Estimates from a network trained on simulations (not calculations):

Ta [Im-3m], dilute Ag solute by ML-r2SCAN meta-GGA -> enthalpy of solution from the pure element 1.00 eV